Surrogate-model predictions

When Fm$\bar{3}$m PtSn$_2$(110) with a Cmcm Hf$_3$AlN(001) overlayer is calculated with surrogate r2SCAN+rVV10, the work of separation is 2.3 J/m².